{"formula": "amorphous W–Ir–Pt (45 at.% W, 43 at.% Ir and 12 at.% Pt)", "xc": "ML-r2SCAN meta-GGA", "remark": "a learned potential made the glass", "formation energy relative to the pure elements [eV/atom]": 0.03}
{"formula": "Sr3MnH7", "sg": "P4/mbm", "case": "(101) surface, from the bulk band edges", "xc": "ML-HSE06 hybrid DFT", "VBM depth below vacuum [eV]": 3.72}